Rough figures, taken from calculations and perturbed at random

sapphire (Al2O3), defect pair of an O vacancy defect and Al-site Ca / approximate HSE06 / (0/−) thermodynamic transition level above the valence band edge 4.61 eV